Within ML-r2SCAN+rVV10, CuErNa$_2$Br$_6$ [C2, #5] is found to have a static ε$_r$ of 6.46. YWN3 [C2/c] was studied in ML-DFT-r2SCAN, where its static ε$_r$ equals 15.0. ZrHf$_2$Ac$_6$S$_6$N$_6$ [P$\bar{1}$, #2] was studied in ML-DFT-r2SCAN, where its static ε$_r$ equals 30.8. Within ML-PBE0, HoBO3 [P-62c, #190] is found to have a static ε$_r$ of 10.1. InAgF$_6$ [R$\bar{3}$, #148] was studied in ML-r2SCAN+rVV10 and HSE06, where its static ε$_r$ equals 6.6. NbTiAcO$_6$ [Pna2$_1$, #33] was studied in ML-PBE0, where its static ε$_r$ equals 53.7. Within ML-r2SCAN and r2SCAN+rVV10, Tl$_3$Rb$_3$Br$_2$Cl$_2$O [C2/c, #15] is found to have a static ε$_r$ of 9.5. In$_6$Al$_4$Ge$_3$As$_{10}$ [Pbam, #55] was studied in ML-r2SCAN and r2SCAN+rVV10, where its static ε$_r$ equals 16.1. Within ML-DFT-r2SCAN, NbTiLaO$_6$ [P312, #149] is found to have a static ε$_r$ of 45.3. Within ML-r2SCAN and r2SCAN+rVV10, ZrCl$_4$ [P2/c, #13] is found to have a static ε$_r$ of 5.93. Ca4Ta2O9 [C2/m] was studied in ML-r2SCANh, where its static ε$_r$ equals 22.8. Within ML-DFT-r2SCAN, CsTcO4 [I41/a] is found to have a static ε$_r$ of 5.28. Within ML-PBEsol+U, Co$_{15}$LaSrO$_{25}$ [Cmm2, #35] is found to have a static ε$_r$ of 15.8. Within ML-r2SCAN+U and HSE06, Zr$_9$SiPbSe$_3$O$_{21}$ [Cc, #9] is found to have a static ε$_r$ of 22.3. Within ML-DFT-r2SCAN, Sr$_2$NpO$_6$H [P2$_1$/c, #14] is found to have a static ε$_r$ of 12.3. Nd2V2NiGeO11 [P1] was studied in ML-r2SCAN+U+rVV10, where its static ε$_r$ equals 14.0.